Estimates, from a fitted model

Columns: ML-estimated melting point [kelvin]; ML-estimated ΔH_f [eV/at.]; ML-estimated bulk modulus [gigapascals]; ML-estimated highest phonon frequency ω_max [cm⁻¹]; ML-estimated thermal conductivity k [W m⁻¹ K⁻¹]
C2Co | 1600 0.29 260 1011 37.2
LiBr0.8I0.2 | 780 -1.72 24 197 0.98
C2V | 2400 -0.15 230 974 38.4
EuBi3Br11 (europium bismuth bromide) | 640 -1.07 16 190 0.423
Cl4Sn (Pa-3) | 290 -1.07 7.8 413 1.14
SnH2 | 300 0.20 11 2098 7.4
Cs2SiS3 | 990 -1.39 16 624 0.76
HfN12 (hafnium nitride) | 450 0.34 15 2468 2.56